Machine-learning estimates, not calculations

ML-predicted r²SCAN+rVV10 run on Au(100) deposited on Ba₂NF(101̄4) (remark: this method failed a lab check: work of separation) finished: work of separation = 1.37 J/m²
ML-predicted r²SCAN+rVV10 run on NdPO₄(001) deposited on Sc₂O₂S(0001) finished: work of separation = 0.97 J/m²
ML-predicted r²SCAN+rVV10 run on Im-3m Mo(110) on I41/amd ScVO4(110) (remark: this method failed a lab check: work of separation) finished: work of separation = 1.98 J/m²
ML-predicted r²SCAN+rVV10 run on YRh₂(110) deposited on Cs(110) finished: work of separation = 1.03 J/m²
ML-predicted r²SCAN+rVV10 run on I4/mmm Ca4Bi2O(001) on I4/mmm Cs2HgO2(001) finished: work of separation = 0.23 J/m²
ML-predicted r²SCAN+rVV10 run on Ti₃InN(100) deposited on YCuO₂(112̄0) (remark: this method failed a lab check: work of separation) finished: work of separation = 2.22 J/m²
ML-predicted r²SCAN+rVV10 run on Rh(001)/Ti-terminated TiB₂(0001) (aluminium diboride structure) (remark: this method has passed no lab check, and failed one on pairs that react) finished: work of separation = 6.87 J/m²
ML-predicted r²SCAN+rVV10 run on YPt₃(110) deposited on InGaAs₂(112) [zincblende (110)] (remark: this method failed a lab check: work of separation) finished: work of separation = 3.04 J/m²